Estimated by a model fitted to DFT

{"formula": "YCuS2(100) grown on CsBr(100)", "xc": "ML-predicted r2SCAN+rVV10", "work of separation [J/m²]": 0.66}
{"formula": "V(110) deposited on LiCl(110)", "xc": "ML-predicted r2SCAN+rVV10", "remark": "this method failed a lab check: a work of adhesion's change between two substrates", "work of separation [J/m²]": 0.79}
{"formula": "P212121 Ag2GeO3(001) on P21/m TiS3(10-1)", "xc": "ML-predicted r2SCAN+rVV10", "work of separation [J/m²]": 0.91}
{"formula": "R-3m B6O(01-12) on F-43m GaP(110)", "xc": "ML-predicted r2SCAN+rVV10", "work of separation [J/m²]": 1.9}
{"formula": "NiAl(110) grown on RuSb2(110)", "xc": "ML-predicted r2SCAN+rVV10", "remark": "this method failed a lab check: work of separation", "work of separation [J/m²]": 1.33}
{"formula": "P63/mmc TaS2(0001) on Imma NiFe2O4(100) [spinel (110)]", "xc": "ML-predicted r2SCAN+rVV10", "remark": "this method failed a lab check: work of separation", "work of separation [J/m²]": 0.41}
{"formula": "Cmcm ZrGe2(010) on I-42m Cu2CdSnS4(001)", "xc": "ML-predicted r2SCAN+rVV10", "remark": "this method failed a lab check: work of separation", "work of separation [J/m²]": 1.79}
{"formula": "Ni3Sn4(20-1) grown on Ir(111)", "xc": "ML-predicted r2SCAN+rVV10", "work of separation [J/m²]": 3.55}
{"formula": "Ag(001) deposited on HfC(110)", "xc": "ML-predicted r2SCAN+rVV10", "remark": "this method has passed no lab check, and failed one on pairs that react", "work of separation [J/m²]": 2.45}
{"formula": "YCu5(11-21) grown on Nb2AlC(0001)", "xc": "ML-predicted r2SCAN+rVV10", "work of separation [J/m²]": 3.92}
{"formula": "YGe3(010) grown on TiC(100)", "xc": "ML-predicted r2SCAN+rVV10", "work of separation [J/m²]": 2.21}
{"formula": "Ni3Se2(10-11) grown on InN(11-20)", "xc": "ML-predicted r2SCAN+rVV10", "remark": "this method failed a lab check: work of separation", "work of separation [J/m²]": 1.73}
{"formula": "Hf3Te2(001) grown on MoB(001)", "xc": "ML-predicted r2SCAN+rVV10", "work of separation [J/m²]": 0.7}
{"formula": "BaZnF4(010) grown on LaYO3(100)", "xc": "ML-predicted r2SCAN+rVV10", "work of separation [J/m²]": 0.96}
{"formula": "fcc Co(111) grown on Pd2Si(0001)", "xc": "ML-predicted r2SCAN+rVV10", "work of separation [J/m²]": 3.6}
{"formula": "SrSi6N8(100) grown on RbLaSe2(10-14)", "xc": "ML-predicted r2SCAN+rVV10", "work of separation [J/m²]": 1.58}
{"formula": "Mg(10-10) grown on ScAlCO(10-11)", "xc": "ML-predicted r2SCAN+rVV10", "remark": "this method failed a lab check: work of separation", "work of separation [J/m²]": 1.51}
{"formula": "Ti5Si3(0001) grown on Nb(111)", "xc": "ML-predicted r2SCAN+rVV10", "work of separation [J/m²]": 4.07}
{"formula": "Pm-3m Ba3SnO(110) on Pnnm CrB4(100)", "xc": "ML-predicted r2SCAN+rVV10", "work of separation [J/m²]": 1.8}
{"formula": "Ta2C(01-11) grown on YCu5(10-10)", "xc": "ML-predicted r2SCAN+rVV10", "work of separation [J/m²]": 2.9}
{"formula": "Hf(10-11) grown on CaF2(111)", "xc": "ML-predicted r2SCAN+rVV10", "remark": "this method failed a lab check: work of separation", "work of separation [J/m²]": 0.81}
{"formula": "AuBr(001) grown on GaP(110)", "xc": "ML-predicted r2SCAN+rVV10", "work of separation [J/m²]": 0.19}
{"formula": "F-43m ZnSe(110) on I-42m Ag2ZnSnS4(001)", "xc": "ML-predicted r2SCAN+rVV10", "work of separation [J/m²]": 0.37}
{"formula": "ThNi2(10-10) grown on NbB(111)", "xc": "ML-predicted r2SCAN+rVV10", "work of separation [J/m²]": 5.02}
{"formula": "Ta2Ni(110) grown on ZrC(100)", "xc": "ML-predicted r2SCAN+rVV10", "work of separation [J/m²]": 3.59}
{"formula": "TaNi3(010) grown on InTe(100)", "xc": "ML-predicted r2SCAN+rVV10", "work of separation [J/m²]": 2.81}
{"formula": "Ta2C(10-10) grown on PbS(110)", "xc": "ML-predicted r2SCAN+rVV10", "remark": "this method failed a lab check: work of separation", "work of separation [J/m²]": 2.55}
{"formula": "PrPt2(100) grown on Ti3AlC(110)", "xc": "ML-predicted r2SCAN+rVV10", "work of separation [J/m²]": 4.03}
{"formula": "K(110) deposited on rutile-structured GeO2(100)", "xc": "ML-predicted r2SCAN+rVV10", "remark": "this method failed a lab check: a work of adhesion's change between two substrates", "work of separation [J/m²]": 1.11}
{"formula": "NbGe2(0001) grown on CaMg2As2(0001)", "xc": "ML-predicted r2SCAN+rVV10", "remark": "this method failed a lab check: work of separation", "work of separation [J/m²]": 1.22}
{"formula": "Ti6O(0001) grown on ScPd3(111)", "xc": "ML-predicted r2SCAN+rVV10", "work of separation [J/m²]": 4.55}
{"formula": "TbTe(100) grown on LaPb3(100)", "xc": "ML-predicted r2SCAN+rVV10", "work of separation [J/m²]": 0.94}